* Li2CdGeS4 (#31), lithium antisite on the cadmium site, growth conditions most conducive to defect formation: ML-r2SCAN with HSE06 band edges (remark: further charges may be stable) midgap formation energy 0.15 eV
* Ce(001)/orthorhombic perovskite-structured LaScO3(100) stack: ML-r2SCAN+rVV10 with HSE06 band edges n-type Schottky barrier height 1.28 eV
* Ca2La3Zn9Ni3O22 (#2): ML-r2SCAN+U bulk modulus B_0 151 GPa
* amorphous Si81La19 oxynitride with 24% N: ML-r2SCAN+rVV10 (remark: a learned potential made the glass) density (d) 3.43 g cm⁻³